Estimated by a model fitted to DFT

I-42d CuGaSe2(110) on F-43m ScAuSn(110) by ML-estimated r²SCAN+rVV10 -> work of separation 1.28 J/m²
tetragonal NbP(101)/cubic Na(100) interface by ML-estimated r²SCAN+rVV10 -> work of separation 1.69 J/m²
film of La(111) on C-ended WC(0001) by ML-estimated r²SCAN+rVV10 (remark: this method has passed no lab check, and failed one on pairs that react) -> work of separation 5.26 J/m²
rhombohedral NaYS2(10-14)/cubic AlP(110) interface by ML-estimated r²SCAN+rVV10 -> work of separation 0.79 J/m²
trigonal PtSe2(0001)/trigonal Ta2C(01-11) interface by ML-estimated r²SCAN+rVV10 -> work of separation 1.66 J/m²
cubic BeSe(111)A/cubic Rb2PtCl6(111) interface by ML-estimated r²SCAN+rVV10 -> work of separation 0.7 J/m²
hexagonal TiB2(0001)/orthorhombic GeF2(101) interface by ML-estimated r²SCAN+rVV10 (remark: this method failed a lab check: work of separation) -> work of separation 3.26 J/m²
orthorhombic Pd7Se4(010)/orthorhombic CdUO4(010) interface by ML-estimated r²SCAN+rVV10 (remark: this method failed a lab check: work of separation) -> work of separation 0.88 J/m²
cubic Rh(100)/tetragonal Cu2WS4(001) interface by ML-estimated r²SCAN+rVV10 (remark: this method failed a lab check: work of separation) -> work of separation 2.19 J/m²
film of Ca(111) on SrO(001) by ML-estimated r²SCAN+rVV10 (remark: this method failed a lab check: a work of adhesion's change between two substrates) -> work of separation 0.78 J/m²
film of Ca(001) on SrMoO4(001) by ML-estimated r²SCAN+rVV10 (remark: this method failed a lab check: a work of adhesion's change between two substrates) -> work of separation 1.06 J/m²
Pnma Sb2S3(100) on P63mc PbI2(0001) [4H polytype] by ML-estimated r²SCAN+rVV10 -> work of separation 0.16 J/m²